Estimates, from a fitted model

Columns: ML-estimated melting point [K]; ML-estimated enthalpy of formation from the elements [eV per atom]; ML-estimated θ_D [kelvin]; ML-estimated thermal conductivity [W/(m K)]; ML-estimated average volume per atom [Å³/atom]
Sb4PbTe3 (I4/mcm): 787 -0.16 160 0.66 32
Ba4O19SeTi6: 1654 -3.13 440 1.74 13.1
iron manganese silicide Fe0.97Mn0.03Si: 1651 -0.38 670 8.5 11.3
Dy26Co8In9 intermetallic: 1172 -0.42 210 0.99 25
Sb2SiZn: 944 -0.06 280 12.8 27
Ta3Si2 (P4/mbm): 2837 -0.57 400 19.9 15.6
TcBiI2Cl3: 623 -0.69 130 0.62 32
Gd2O13Sr4Te3: 1671 -2.62 310 1.11 16.4
Cl4H3K: 313 -1.12 200 1.46 22
neodymium tin oxide Nd2SnO5: 2276 -3.14 400 3.11 14.6
PrTl: 1427 -0.52 150 15.2 29
ruthenium carbide Ru5C2: 1856 0.09 460 16.2 11.4
SrSb2P2O11: 1473 -2.32 420 2.94 13.2
rubidium yttrium bromide Rb3YBr6: 1008 -2.13 130 0.69 39
Co3Ga intermetallic: 1369 -0.17 370 31.8 11.7
GeNi2: 1310 -0.31 340 22.0 11.6